# Learned estimates of DFT results (not calculations)

[ML-HSE06] Na2EuP4O12 (space group P-1): estimated band gap = 2.95 eV
[ML-HSE06] trigonal AsHo3SSe (space group P3m1) (remark: 4f levels left out): estimated band gap = 0.00 eV
[ML-HSE06] triclinic BrH17O4S20Y2 (space group P1): estimated band gap = 3.68 eV
[ML-HSE06] orthorhombic CaO7P2Pb (space group Pnma): estimated band gap = 5.88 eV
[ML-HSE06] orthorhombic CaGe2S6Sn (space group Pnma): estimated band gap = 2.29 eV
[ML-HSE06] trigonal AgAsB (space group P-3m1): estimated band gap = 0.00 eV
[ML-GW (G0W0@r2SCAN)] monoclinic actinium phosphide AcP2 (space group Cc): estimated band gap = 1.13 eV
[ML-HSE06] monoclinic F4GeZn (space group Cc): estimated band gap = 5.39 eV
[ML-HSE06] orthorhombic intermetallic Sr2CaRh (space group Cmcm): estimated band gap = 0.00 eV
[ML-HSE06] monoclinic strontium silver gold oxide Sr2AgAuO4 (space group C2/m): estimated band gap = 2.62 eV
[ML-HSE06] orthorhombic lanthanum indium antimonide LaInSb2 (space group C2221): estimated band gap = 0.00 eV
[ML-HSE06] monoclinic CeCu2In6Li2Se12Tl2 (space group C2/m): estimated band gap = 0.11 eV
[ML-HSE06] tetragonal barium niobium tungsten oxide Ba3Nb3W2O15 (space group P4/m): estimated band gap = 0.00 eV
[ML-HSE06] orthorhombic Al7As3Ba2S7Se (space group Pmc21): estimated band gap = 3.02 eV
[ML-HSE06] monoclinic yttrium titanium sulfide YTi2S4 (space group C2/m): estimated band gap = 0.67 eV
[ML-HSE06] orthorhombic BaKPS4 (space group Pnma): estimated band gap = 3.32 eV
[ML-HSE06] monoclinic copper indium telluride CuIn5Te8 (space group C2): estimated band gap = 1.01 eV
[ML-HSE06] pectolite (Ca2HNaO9Si3): estimated band gap = 6.81 eV
[ML-HSE06] triclinic C11H16As6O6 (space group P-1): estimated band gap = 4.13 eV
[ML-HSE06] Rb2Na2In2Hg8Pt3 (space group P6/mmm): estimated band gap = 0.00 eV
[ML-HSE06] YAgP2S6 (space group P-31c): estimated band gap = 3.21 eV
[ML-HSE06] hexagonal cobalt nickel arsenide CoNiAs (space group P-62m): estimated band gap = 0.00 eV
[ML-HSE06] wurtzite-derived MoN4Zn3: estimated band gap = 3.30 eV
[ML-HSE06] CsI2Cl5 (space group P-1): estimated band gap = 2.63 eV